Values estimated by a neural network for materials that may not exist:

compound & symmetry & system & method & result \\
\hline
Li1 O4 Sr1 V1 & Ama2 & calculated at 300 K & ML-r2SCAN & isotopically pure lattice thermal conductivity 2.44 W/(m K) \\
Te2 Th1 & P$\bar{3}$m1 & calculated at 300 K & ML-r2SCAN+rVV10 & isotopically pure lattice thermal conductivity 4.8 W/(m K) \\
Ga1 Nb1 O3 & P2$_{1}$/m & - & ML-r2SCAN & mean lattice thermal conductivity with one isotope of each element at 300 K by the Boltzmann equation in r2SCAN 7.9 W/(m K) \\
BaLa2IrO6(O2) & P2/m & at 300 K & ML-r2SCAN & isotopically pure lattice thermal conductivity 3.3 W/(m K) \\
As2 Be4 Te1 & P4$_{2}$/nmc & - & ML-r2SCAN & mean lattice thermal conductivity with one isotope of each element at 300 K by the Boltzmann equation in r2SCAN 13.7 W/(m K) \\
NaFe3B2O8 & Ia-3 & at 300 K & ML-r2SCAN & isotopically pure lattice thermal conductivity 4.7 W/(m K) \\
P10 Ra1 Si7 & P1 & calculated at 300 K & ML-r2SCAN & isotopically pure lattice thermal conductivity 5.7 W/(m K) \\
Ba3 P4 Sc2 & C2/c & calculated at 300 K & ML-r2SCAN & isotopically pure lattice thermal conductivity 1.48 W/(m K) \\
Ga2 In2 Mg1 Se8 Zn1 & P4mm & calculated at 300 K & ML-r2SCAN+rVV10 & isotopically pure lattice thermal conductivity 2.94 W/(m K) \\
Br4 Ca1 Hg1 & Pbcm & temperature: 300 & ML-r2SCAN+rVV10 & mean lattice thermal conductivity with one isotope of each element at 300 K by the Boltzmann equation in r2SCAN 0.42 W/(m K) \\
In2 Te8 Zn5 & C2 & temperature: 300 & ML-r2SCAN+rVV10 & mean lattice thermal conductivity with one isotope of each element at 300 K by the Boltzmann equation in r2SCAN 4.8 W/(m K) \\
ordered Al$_{0.5}$Ga$_{0.5}$Sb & P6$_{3}$mc & temperature: 300 & ML-r2SCAN & mean lattice thermal conductivity with one isotope of each element at 300 K by the Boltzmann equation in r2SCAN 39 W/(m K) \\